# Neural-network predictions for possibly hypothetical materials

At the ML-r²SCAN+rVV10 level, amorphous Y82Mn18 oxynitride with 25% N (remark: a learned potential made the glass) shows a volumetric mass density of 5.12 g/cm^3.
According to ML-r²SCAN+rVV10, amorphous Ge53Co47 oxide (remark: a learned potential made the glass) has an energy of formation ΔE_f of -1.75 eV per atom.
At the ML-HSE level, LaGaN2 [P3121] shows a static dielectric constant of 21.9.
According to ML-r²SCAN+rVV10 on a learned potential's paths, Cu vacancy diffusion in tetragonal CuAlSe2 [P-4m2] (ion charge: 1, path: the easiest) has a migration barrier E_m of 0.69 eV.